Machine-learning estimates, not calculations

Task: estimate the surrogate r2SCAN+rVV10 result for InTaO4(010) [P2/c] with a LiTa3O8(110) [C2/c] overlayer.
Answer: ideal work of separation 0.82 J/m2

Task: estimate the surrogate r2SCAN+rVV10 result for Pnma Pd3B(010) on P-3m1 BaMg2Bi2(0001) (remark: this method failed a lab check: work of separation).
Answer: ideal work of separation 2.14 J/m2